Rough figures, taken from calculations and perturbed at random

Compound, Symmetry, System, Method, Remark, Result
SiGe, F-43m, "vanadium migration by the interstitial mechanism, ordered zinc-blende, charge 0, unpaired electrons: 1", approximate r²SCAN, "If the spin changes on the way, to 5 unpaired electrons, the barrier in r2SCAN could be as low as 0.89 eV; If the spin changes on the way, to 5 unpaired electrons, the barrier in HSE06 could be as low as 0.68 eV; If the spin changes on the way, to 3 unpaired electrons, the barrier in r2SCAN could be as low as 1.07 eV; If the spin changes on the way, to 3 unpaired electrons, the barrier in HSE06 could be as low as 0.86 eV", migration barrier for 3D percolation 1.76 eV
ZnSe, F-43m, "Mg(Zn) diffusing via V(Zn) in the -2 charge state, zinc-blende", approximate HSE06, -, rate-limiting migration barrier (in all three dimensions) 1.2 eV
α-GaN, -, one Ge atom in place of a host Ga atom and Fe at a site normally held by Ga on neighbouring sites, approximate HSE06, -, complex binding energy with E_F at the valence band's top -0.11 eV
HfZrO4, Pc, "interstitially diffusing S in the -2 charge state, ordered ferroelectric", approximate r2SCAN, "In r2SCAN a form with the displaced host atom further from the guest, or the host further rearranged, lies up to 0.2 eV below the lowest compact form", hopping barrier for long-range diffusion (within the (0 1 0) plane) 0.67 eV
β-Ga2O3, -, +3 state of diffusing As interstitials, approximate r2SCAN, -, migration barrier (along [0 1 0]) 1.04 eV
polar orthorhombic HfO2, -, 1NN complex of Mg occupying one Hf site with one Sc atom in place of a host Hf atom, approximate HSE06, the host may rearrange around Mg_Hf(0), "binding energy, neutral complex from neutral partners 1.13 eV"
2H-AlN, -, Sc_Al-Y_Al pair, approximate HSE06, -, ε(0/-1) − E_V 5.23 eV
β-Si3N4, -, B on Si's site next to Ti on Si's site, approximate HSE06, -, complex binding energy for total charge -2 -0.18 eV